Machine-learning estimates, not calculations

Compound & System & Method & Fermi-level-dependent binding energy at the valence band's top [eV] \\
\hline
4H-SiC & As_C-C_Si pair & surrogate HSE06 & 1.23 \\